Crystal  Theory  Electron injection barrier [eV]
Na (110)/layered boron nitride-structured BN (0001)  ML-r²SCAN+rVV10 with HSE06 band edges  1.53
CuAu (101)/Al$_{2}$SiO$_{5}$ (101)  ML-r²SCAN+rVV10 with HSE06 band edges  3.15
Ir (001)/YTaO$_{4}$ (010)  ML-r²SCAN+rVV10 with HSE06 band edges  1.66
Sr (111)/Ti-ended PbTiO$_{3}$ (100)  ML-r²SCAN+rVV10 with HSE06 band edges  0.20
Pt (111)/ScN (001)  ML-r²SCAN+rVV10 with HSE06 band edges  0.15
CuPd (110)/LaScO$_{3}$ (001)  ML-r²SCAN+rVV10 with HSE06 band edges  2.93
Rh (001)/AlN (11−20)  ML-r²SCAN+rVV10 with HSE06 band edges  3.32
Na (110)/corundum-structured Al$_{2}$O$_{3}$ (11−20)  ML-r²SCAN+rVV10 with HSE06 band edges  2.29